Machine-learning estimates:

* Ba2LaCu3O7 (Pmmm): ML-r2SCAN, quasi-harmonic to first order direction-averaged linear expansion coefficient αL(300 K) computed with the r2SCAN functional 14.3 10⁻⁶/K
* LiAlW2Si3N8 (Pm): ML-r2SCAN, quasi-harmonic to first order direction-averaged linear expansion coefficient αL(300 K) computed with the r2SCAN functional 5.0 10⁻⁶/K
* K7CaGd2B15O30 (R32): ML-r2SCAN average linear thermal expansion coefficient at 300 K 9.7 10⁻⁶/K
* Tl16SiSb15 (I-43m): ML-r2SCAN, quasi-harmonic to first order direction-averaged linear expansion coefficient αL(300 K) computed with the r2SCAN functional 15.4 10⁻⁶/K
* Cu3O (R32): ML-r2SCAN, quasi-harmonic to first order direction-averaged linear expansion coefficient αL(300 K) computed with the r2SCAN functional 11.9 10⁻⁶/K
* Ca5In2Bi6 (Pbam): ML-r2SCAN+rVV10, quasi-harmonic to first order direction-averaged linear expansion coefficient αL(300 K) computed with the r2SCAN functional 16.7 10⁻⁶/K
* MgBeS2 (I-42d): ML-r2SCAN average linear thermal expansion coefficient at 300 K 6.4 10⁻⁶/K
* LaAlTeO6 (P6322): ML-r2SCAN, quasi-harmonic to first order direction-averaged linear expansion coefficient αL(300 K) computed with the r2SCAN functional 4.2 10⁻⁶/K
* ordered In0.25Sc0.75N (Cm): ML-r2SCAN average linear thermal expansion coefficient at 300 K 4.5 10⁻⁶/K
* Y2Mo2O7 (I41/a): ML-r2SCAN+U average linear thermal expansion coefficient at 300 K 9.3 10⁻⁶/K
* Cr3MnIr12 (P4/mmm): ML-r2SCAN, quasi-harmonic to first order direction-averaged linear expansion coefficient αL(300 K) computed with the r2SCAN functional 7.4 10⁻⁶/K
* Y3Ir (Pm-3n): ML-r2SCAN, quasi-harmonic to first order direction-averaged linear expansion coefficient αL(300 K) computed with the r2SCAN functional 10.6 10⁻⁶/K
* Mg3Zr3Zn2Cu (P-6m2): ML-r2SCAN+rVV10, quasi-harmonic to first order direction-averaged linear expansion coefficient αL(300 K) computed with the r2SCAN functional 12.3 10⁻⁶/K
* Ca2C (Cmme): ML-r2SCAN average linear thermal expansion coefficient at 300 K 15.5 10⁻⁶/K
* Y5Zr8Sc2GaRh5 (P1): ML-r2SCAN average linear thermal expansion coefficient at 300 K 8.7 10⁻⁶/K
* CuGa3O5 (C2/m): ML-r2SCAN average linear thermal expansion coefficient at 300 K 6.1 10⁻⁶/K
* CaMgTiIn2O7 (Ima2): ML-r2SCAN average linear thermal expansion coefficient at 300 K 8.2 10⁻⁶/K
* InAl2As3 (Cc): ML-r2SCAN+rVV10, quasi-harmonic to first order direction-averaged linear expansion coefficient αL(300 K) computed with the r2SCAN functional 4.6 10⁻⁶/K
* Sc2Ti2VSe4S3 (Cm): ML-r2SCAN, quasi-harmonic to first order direction-averaged linear expansion coefficient αL(300 K) computed with the r2SCAN functional 11.4 10⁻⁶/K
* FeSi2 (Fm-3m): ML-r2SCAN average linear thermal expansion coefficient at 300 K 9.2 10⁻⁶/K
* Cs2K3Tc2Te3F31 (P2/m): ML-r2SCAN average linear thermal expansion coefficient at 300 K 32.0 10⁻⁶/K
* LaPO4 (I41/amd): ML-r2SCAN average linear thermal expansion coefficient at 300 K 4.4 10⁻⁶/K
* Nb4Si2N3 (Pm): ML-r2SCAN average linear thermal expansion coefficient at 300 K 6.4 10⁻⁶/K
* Gd3Y6P4S6 (P2/m): ML-r2SCAN average linear thermal expansion coefficient at 300 K 9.5 10⁻⁶/K